Estimates only: a machine-learned model predicted what each named method would give, and no value below is a calculation or measurement. Some random noise has been added.

Next is Au(111) on SrF2(111) (fluorite structure) with a sheet density of 2.0e14 Cl atoms per cm² trapped beneath the film (remark: not checked against measurements), where estimated r2SCAN puts the relaxed separation work (lower of the values for leaving the impurity on the film or on the substrate) at 0.1 J/m2.
For a system consisting of Mg(0001) in contact with YOF(0001) (rhombohedral oxyfluoride structure) across an interface containing F at an areal density of 4.6 nm^-2 (remark: not checked against measurements), the estimated r2SCAN work of separation is 0.67 J/m².
The estimated r2SCAN interfacial work of separation (both surfaces relaxed, impurity retained by the one that binds it more strongly) for Ta(110)/δ-MoN-type MoN(10-10) with a sheet density of 7.8e14 O atoms per cm² between film and substrate (remark: not checked against measurements) is 1.30 J/m².
Next is Na(110) on B-ended MoB2(0001) (rhombohedral MoB2 structure) with Mn at an areal density of 1.4 nm^-2 trapped beneath the film (remark: not checked against measurements), where estimated r2SCAN puts the relaxed separation energy per unit area at 1.8 J/m2.
Checked the estimated r2SCAN+rVV10 relaxed work of separation (impurity left on the energetically preferred surface) for the CuPd(110)/bixbyite-type In2O3(110) stack with Al at a coverage of 1/2 ML between the layers (remark: this method failed a lab check: a work of adhesion's change between two substrates) and got 3.09 J/m2.
Result for the Au(111)/Mo-ended MoB2(0001) (rhombohedral MoB2 structure) interface with 5.5 atoms of Al per square nanometre (remark: not checked against measurements), estimated r2SCAN level, relaxed work of adhesion: 2.9 J/m².
At the estimated r2SCAN+rVV10 level, the interfacial work of separation (both surfaces relaxed, impurity retained by the one that binds it more strongly) for the TiN(001)/Ta2C(01-12) (anti-CdI2 structure) boundary decorated with an amount of F equivalent to 0.44 ML (remark: this method has passed no lab check, and failed one on pairs that react) is 1.33 J/m².
For Nb(110) deposited over Cl impurities at 9.5e14 cm⁻² on BaO-ended BaTiO3(001) (cubic perovskite structure) (remark: not checked against measurements), the relaxed film-substrate work of separation expected from estimated r2SCAN is 0.4 J/m2.
Using estimated r2SCAN+rVV10, we find that the work of separation (relaxed separated slabs minus the joined interface, per unit area, with the impurity on its preferred side) for Sr-ended SrZrO3(101) (orthorhombic perovskite structure) coated with RuAl(110), with 4.5 Ti atoms per square nanometre at the boundary (remark: this method failed a lab check: a work of adhesion's change between two substrates) is about 2.1 J/m².
Using estimated r2SCAN, we find that the relaxed separation work (lower of the values for leaving the impurity on the film or on the substrate) for Nb(110) deposited over an amount of F equivalent to 0.58 ML on S-ended Ti2SC(0001) (211 MAX structure) (remark: not checked against measurements) is 0.18 J/m².
For Tl(0001) deposited over B at an areal density of 4.2 nm^-2 on CoSi(001) (FeSi structure) (remark: not checked against measurements), we find the estimated r2SCAN relaxed work of separation (cost per unit area of detaching the film, with the impurity on the more favourable face) to be 1.1 J/m2.
At the estimated r2SCAN+rVV10 level, the relaxed separation energy per unit area for the interface between Cu(001) and B-ended aluminium diboride-type TaB2(0001) containing 11.4 atoms of Ti per square nanometre (remark: this method has passed no lab check, and failed one on pairs that react) is about 4.60 J/m².
Using estimated r2SCAN+rVV10, we find that the relaxed interfacial work of separation for NiAl(110) on orthorhombic perovskite-type LaScO3(100) with 7.7 S atoms per square nanometre trapped beneath the film (remark: this method failed a lab check: a work of adhesion's change between two substrates) is 0.8 J/m².
